Output of a DFT surrogate for known or invented materials:

At the ML model of a learned potential level, La₀.₄₇Al₀.₄₃Si₀.₀₅Ti₀.₀₅O₁.₅₅ glass shows a density ρ of 4.72 g cm⁻³.